Neural-network predictions for real and hypothetical materials (not first-principles results).

ML-r2SCAN+U and HSE06 run on CaLaFeZrO6 in No. 7 finished: elastic tensor component C33 = 281 GPa
ML-r2SCAN+U run on Pr2AlSbO7 in No. 74 (remark: 4f levels left out) finished: linear pressure coefficient of Eg = 38 meV/GPa
ML-r2SCAN run on thallium calcium rhenium oxide (TlCaReO5) in No. 63 finished: density of states effective mass for electrons = 2.8 mₑ
ML-r2SCAN+rVV10 shifted to the HSE06 gap run on K6Rb2ReTc3F24 in No. 2 finished: refractive index n (λ = 589 nm) = 1.53
ML-r2SCAN run on orthorhombic perovskite SmGaO3, at 300 kelvin finished: Wigner coherence term as a percentage of total κL = 7.5
ML-r2SCAN+U run on copper molybdenum gallium oxide (CuMo2GaO6) in No. 73 finished: Young's modulus E = 184 GPa
ML-r2SCAN run on intermetallic Ba3Rh2Sn4 in No. 12 finished: vF,rms = 3.42 ×10⁵ m/s
ML-r2SCAN shifted to the HSE06 gap run on mercury silver scandium selenide (Hg2AgScSe4) in No. 10 finished: ideal solar cell efficiency for a 0.5 μm thick absorber with direct absorption only = 16.6 %